Values estimated by a neural network for materials that may not exist (not calculations).

Formula  Symmetry  Case  Functional  Remark  Result
Fm-3m Na2O(111) on Fm-3m Cs2PtCl6(111)  -  -  ML-r2SCAN+rVV10 with HSE06 band edges  -  valence band offset (Na2O relative to Cs2PtCl6) 1.68 eV
Ba4Zn3Sn4P10  C2/c  -  ML-r2SCAN and r2SCAN+rVV10  -  high-frequency dielectric constant ε∞ 10.0
BaSrGa2Se5  Pca21  -  ML-r2SCAN  -  average electron effective mass 0.34 mₑ
Zr3Pt4Si4  Immm  -  ML-r2SCAN  -  bulk modulus 195 GPa
Rb14Na10In7OF43  Fm-3m  -  ML-HSE06  -  estimated band gap 4.80 eV
Ru3Au on amorphous ZrO2  -  -  ML-r2SCAN  a learned potential made the glass; this method failed a lab check  effective work function (EWF) 4.58 eV
Zr2Pd/Si(111)  -  -  ML-r2SCAN  -  interfacial energy γ -0.53 J/m²
RuO2 on 3C-SiC(110)  -  -  ML-r2SCAN with HSE06 band edges  this method failed a lab check  Schottky barrier Φn 0.90 eV
La2Sc3Ga5O15  P-1  at 300 kelvin  ML-r2SCAN  -  lattice contribution to thermal conductivity in the isotopically pure limit 3.10 W/m-K
Ga2SiTe  I-42d  -  ML-HSEsol  -  static k value 14.0
SiBS glass (atomic ratio Si:B:S = 17:37:46)  -  -  ML-r2SCAN with HSE06's shift  a learned potential made the glass; this method failed a lab check  estimated optical gap E_opt from Tauc extrapolation 2.31 eV
HfAg3  P63/mmc  -  ML-r2SCAN  -  resistivity ρ at 300 K 23.6 micro-ohm cm